Crystal & Symmetry & Functional & Result \\
\hline
MgIrSi & Pnma, #62 & ML-r2SCAN+rVV10 & bulk modulus B0 161 GPa \\
Nb3GeC2 & P63/mmc & ML-r²SCAN & bulk resistivity at room temperature 39.2 μΩ-cm \\
ScHf9N12 & C2/m, #12 & ML-r²SCAN & bulk modulus B0 230 GPa \\
Cs3Hf2Zr4Cl27 & P-1 & ML-r2SCAN+rVV10 & predicted energy gap 3.73 eV \\